Surrogate-model predictions

Calculations on C on O's site next to interstitial Co in bixbyite In2O3 (Ia-3) with estimated HSE06 (remark: shallow levels aren't counted) yield a (5+/6+) transition level above the valence band of 1.05 eV.
With surrogate HSE06, we obtain for Be on Si's site next to interstitial K in alpha-quartz SiO2 (P3221) an E<sub>bind</sub> (E<sub>F</sub> = E<sub>v</sub> + E<sub>g</sub>/2, > 0 is attractive) of 2.84 eV.
With surrogate HSE06, we obtain for Lu<sub>Hf</sub>–C<sub>i</sub> in baddeleyite-type hafnium oxide (remark: shallow levels aren't counted) a (2-/-) double acceptor level above the valence band of 3.86 eV.
With surrogate r²SCAN, we obtain for Ba<sub>i</sub> migration in hexagonal lanthanum oxide (2+ charge state) a migration barrier of 1.33 eV.
Calculations on Li on Al's site next to Mg on Al's site in θ-Al2O3 (C2/m) with estimated HSE06 yield an E<sub>bind</sub> (p-type limit, E<sub>F</sub> = E<sub>v</sub>, > 0 is attractive) of 0.52 eV.
With ML-predicted HSE06, we obtain for Sc<sub>Al</sub>–Cr<sub>i</sub> in 2H-aluminum nitride an E<sub>bind</sub> ((Sc<sub>Al</sub>–Cr<sub>i</sub>)<sup>×</sup> from Sc<sub>Al</sub><sup>×</sup> + Cr<sub>i</sub><sup>×</sup>, > 0 is attractive) of 0.58 eV.
With ML-predicted HSE06, we obtain for Zn<sub>Ge</sub>–Ni<sub>i</sub> in diamond-cubic germanium (Fd-3m) an E<sub>bind</sub> ((Zn<sub>Ge</sub>–Ni<sub>i</sub>)<sup>×</sup> from Zn<sub>Ge</sub>′′ + Ni<sub>i</sub><sup>×</sup> + 2 h⁺, > 0 is attractive) of 0.74 eV.
Calculations on Si<sub>C</sub>–Fe<sub>i</sub> in 4H-silicon carbide with ML-estimated HSE06 yield an E<sub>bind</sub> ((Si<sub>C</sub>–Fe<sub>i</sub>)<sup>••</sup> from Si<sub>C</sub><sup>×</sup> + Fe<sub>i</sub><sup>••</sup>, > 0 is attractive) of 1.18 eV.
Calculations on Ge<sub>C</sub>–Cl<sub>i</sub> in cubic diamond (carbon) with estimated HSE06 yield an E<sub>bind</sub> ((Ge<sub>C</sub>–Cl<sub>i</sub>)<sup>×</sup> from Ge<sub>C</sub><sup>×</sup> + Cl<sub>i</sub><sup>×</sup>, > 0 is attractive) of 0.13 eV.
With surrogate HSE06, we obtain for Ge<sub>Si</sub>–Cl<sub>i</sub> in diamond cubic silicon (Fd-3m) an E<sub>bind</sub> ((Ge<sub>Si</sub>–Cl<sub>i</sub>)<sup>•</sup> from Ge<sub>Si</sub><sup>×</sup> + Cl<sub>i</sub><sup>•</sup>, > 0 is attractive) of -0.05 eV.
Calculations on Re<sub>Hf</sub>–W<sub>Hf</sub> in ordered Hf<sub>0.5</sub>Zr<sub>0.5</sub>O<sub>2</sub> (Pc) (ordered alloy) with surrogate HSE06 (remark: shallow levels aren't counted) yield a (3+/4+) transition level above the valence band of 2.37 eV.
Calculations on Be<sub>Si</sub>–K<sub>Si</sub> in β-silicon nitride with ML-HSE06 (remark: shallow levels aren't counted) yield a (3-/2-) triple acceptor level below the conduction band of 3.24 eV.